Machine-learning estimates, not calculations

surrogate hybrid DFT (HSE06) predicts that a nearest-neighbor Sc_C–S_Si pair in 4H-carborundum (space group P6_3mc) has an association energy (isolated defects minus complex) for EF = Ev + Eg/2 of 2.62 eV.

ML-hybrid DFT (HSE06) gives a nearest-neighbor O_i–Y_Zr pair in monoclinic zirconium(IV) oxide (remark: shallow levels aren't counted) a transition level (-1/-3) above Ev of 2.65 eV.